Machine-learning estimates, not calculations

Compound & Method & Remark & Result \\
\hline
YbPd(110)/Zr(10$\bar{1}$0) junction & ML-estimated r2SCAN+rVV10 & - & work per unit area to separate the interface into two free surfaces 2.73 J m⁻² \\
interface between Al$_{3}$Sc(111) and rock salt-structured TiN(001) & ML-estimated r2SCAN+rVV10 & this method has passed no lab check, and failed one on pairs that react & reversible work per unit area to separate the interface into two free surfaces 1.65 J m⁻² \\
LaMg$_{2}$(111)/TiSi$_{2}$(010) (Fddd) junction & ML-estimated r2SCAN+rVV10 & - & work per unit area to separate the interface into two free surfaces 2.54 J m⁻² \\
Pnma SrZrO3(010) on I-4 ZnIn2Se4(001) & ML-estimated r2SCAN+rVV10 & - & work per unit area to separate the interface into two free surfaces 1.05 J m⁻² \\
Nb(111)/TbMg(111) junction & ML-estimated r2SCAN+rVV10 & - & work per unit area to separate the interface into two free surfaces 2.74 J m⁻² \\
ZnO(11$\bar{2}$0)/ZnGa$_{2}$Se$_{4}$(100) junction & ML-estimated r2SCAN+rVV10 & - & work per unit area to separate the interface into two free surfaces 0.42 J m⁻² \\
interface between Pb(001) and A-type sesquioxide-structured La$_{2}$O$_{3}$(0001) & ML-estimated r2SCAN+rVV10 & this method failed a lab check: a work of adhesion's change between two substrates & reversible work per unit area to separate the interface into two free surfaces 0.4 J m⁻² \\
TiSi$_{2}$(010) (Fddd)/cubic CuI(110) junction & ML-estimated r2SCAN+rVV10 & this method failed a lab check: work of separation & work per unit area to separate the interface into two free surfaces 1.12 J m⁻² \\
SrTl(100)/Ti$_{3}$AlC$_{2}$(0001) junction & ML-estimated r2SCAN+rVV10 & - & work per unit area to separate the interface into two free surfaces 2.63 J m⁻² \\
FeSn(20$\bar{2}$1)/TaB$_{2}$(10$\bar{1}$1) junction & ML-estimated r2SCAN+rVV10 & - & work per unit area to separate the interface into two free surfaces 2.39 J m⁻² \\
Pm-3m SmRh(110) on P63mc ZnO(10-10) & ML-estimated r2SCAN+rVV10 & this method failed a lab check: work of separation & work per unit area to separate the interface into two free surfaces 2.14 J m⁻² \\
interface between In(101) and andalusite-structured Al$_{2}$SiO$_{5}$(001) & ML-estimated r2SCAN+rVV10 & this method failed a lab check: a work of adhesion's change between two substrates & reversible work per unit area to separate the interface into two free surfaces 0.78 J m⁻² \\
Sr$_{2}$NI(10$\bar{1}$4)/cubic HfO$_{2}$(110) junction & ML-estimated r2SCAN+rVV10 & - & work per unit area to separate the interface into two free surfaces 1.26 J m⁻² \\
Fm-3m Cu(111) on P-3m1 CaZn2P2(0001) & ML-estimated r2SCAN+rVV10 & this method failed a lab check: work of separation & work per unit area to separate the interface into two free surfaces 1.71 J m⁻² \\
La$_{2}$BiO$_{2}$(101)/SmRh(100) junction & ML-estimated r2SCAN+rVV10 & - & work per unit area to separate the interface into two free surfaces 2.27 J m⁻² \\
ZrRu(110)/WSe$_{2}$(0001) junction & ML-estimated r2SCAN+rVV10 & this method failed a lab check: work of separation & work per unit area to separate the interface into two free surfaces 1.22 J m⁻² \\